Machine-learning estimates, not calculations

Crystal, Method, Remark, Work of separation [J/m²]
AlB2(0001)/Hf5Ge3(0001), estimated r2SCAN+rVV10, -, 3.6
YH2(111)/TiAl3(001), estimated r2SCAN+rVV10, -, 2
Ru7B3(0001)/RbLaS2(0001), estimated r2SCAN+rVV10, this method failed a lab check: work of separation, 0.4
Nb3Sn(100)/SrBi2Ta2O9(100), estimated r2SCAN+rVV10, this method failed a lab check: work of separation, 3.3
ZrGe(010)/TlBiS2(0001), estimated r2SCAN+rVV10, this method failed a lab check: work of separation, 1.1
Fd-3m LaRu2(100) on Pm-3m Po(100), estimated r2SCAN+rVV10, -, 2.2
P42/mnm IrO2(110) on P63/mmc Sr(0001), estimated r2SCAN+rVV10, -, 3.8
P-6m2 TaN(10-10) on Pmn21 Te2SO7(010), estimated r2SCAN+rVV10, this method failed a lab check: work of separation, 0.6
ZrSi2(010)/CdCN2(01-12), estimated r2SCAN+rVV10, this method failed a lab check: work of separation, 1.6
Fm-3m Al(110) on P42/mnm CoGa3(111), estimated r2SCAN+rVV10, -, 2.1
KF(100)/SrSiO3(11-1), estimated r2SCAN+rVV10, -, 0.5
Ru5Si3(010)/Os(10-11), estimated r2SCAN+rVV10, -, 5.2
V3B2(201)/Zr2InN(0001), estimated r2SCAN+rVV10, -, 4.4
BAs(110)/MgAl2Se4(0001), estimated r2SCAN+rVV10, -, 0.3
TiW(100) [bcc (100)]/Re(0001), estimated r2SCAN+rVV10, -, 4.9
CuBr(100)/Cu2ZnSnS4(100), estimated r2SCAN+rVV10, -, 1.4